Formula  Symmetry  Case  Method  Remark  Result
Na8GeP4  Fd-3m  (311) surface  ML-r2SCAN+rVV10  -  ionization potential (IP) 2.7 eV
In2AsP(001) with a TiNi overlayer  -  -  ML-r2SCAN with HSE06 band edges  this method failed a lab check  n-SBH -0.1 eV
a-(TiO2)0.56(SiO2)0.44  -  -  an ML model of a learned potential  -  mass density 3.1 g cm⁻³
Bi  C2/m  dilute Si solute  ML-r2SCAN+rVV10  -  solution energy referenced to the solute's elemental chemical potential 1.1 eV
Ag  Fm-3m  dilute Zr solute  ML-r2SCAN meta-GGA  -  solution energy referenced to the solute's elemental chemical potential 0.4 eV
Na2MnV2O7  P-1  (01-1) slab, from the bulk band edges  ML-r2SCAN+U  -  ionization potential (IP) 5.3 eV
C6H4N3NaO3S  P21/c  -  ML-HSE06 hybrid DFT  -  electronic contribution to the dielectric constant 2.8
KVMoO6  Cm  point defect Mo_K, in the growth that favours it most  ML-r2SCAN with HSE06 band edges  further charges may be stable  defect formation energy at mid-gap 0.0 eV
Ta3Al2C  P4132  (211) slab  ML-r2SCAN meta-GGA  -  work function φ 4.0 eV
MgMn6As6  P6/mmm  (30-31) slab  ML-r2SCAN meta-GGA  -  E_surf 0.9 J/m^2
PbMgCdO4  P222  -  ML-r2SCAN meta-GGA  -  shear modulus of elasticity 51 GPa
Fe71Ti5P24 metallic glass  -  -  ML-r2SCAN meta-GGA  a learned potential made the glass  mass density 6.9 g cm⁻³